Estimated by a model fitted to DFT

Task: estimate the surrogate r2SCAN+rVV10 result for Mg(0001) on MgTiO₃(10−14) (remark: this method failed a lab check: a work of adhesion's change between two substrates).
Answer: W_sep 0.9 J/m^2

Task: estimate the surrogate r2SCAN+rVV10 result for cubic PrH₂(111) on top of trigonal Ti₂O(0001).
Answer: W_sep 2.4 J/m^2

Q: What does surrogate r2SCAN+rVV10 give for P63/mmc Ti(0001) on Immm Nb3B4(101)?
A: The W_sep is 5.6 J/m^2.

Task: estimate the surrogate r2SCAN+rVV10 result for hexagonal TiSe(10-10) on top of orthorhombic TiSi(110).
Answer: W_sep 1.5 J/m^2

Q: What does surrogate r2SCAN+rVV10 give for hexagonal Mg(0001) on top of cubic Pd₃Sn(100)?
A: The W_sep is 3.4 J/m^2.

Q: What does surrogate r2SCAN+rVV10 give for hexagonal RhTe(10-11) on top of cubic NbIr₃(110)?
A: The W_sep is 3.7 J/m^2.

Q: What does surrogate r2SCAN+rVV10 give for Hf(0001) on VN(110) (remark: this method has passed no lab check, and failed one on pairs that react)?
A: The W_sep is 4.9 J/m^2.

Task: estimate the surrogate r2SCAN+rVV10 result for Tl(0001) on VC(001) (remark: this method has passed no lab check, and failed one on pairs that react).
Answer: W_sep 1 J/m^2

Q: What does surrogate r2SCAN+rVV10 give for orthorhombic Nb₂C(100) on top of tetragonal Pd₄Se(100)?
A: The W_sep is 4.3 J/m^2.

Task: estimate the surrogate r2SCAN+rVV10 result for cubic Na(100) on top of cubic ThN(100).
Answer: W_sep 0.5 J/m^2

Q: What does surrogate r2SCAN+rVV10 give for cubic Pd(110) on top of monoclinic Pd₇Se₂(001)?
A: The W_sep is 2.9 J/m^2.

Q: What does surrogate r2SCAN+rVV10 give for tetragonal Ag₂BaGeS₄(001) on top of tetragonal AuBr(001)?
A: The W_sep is 0.2 J/m^2.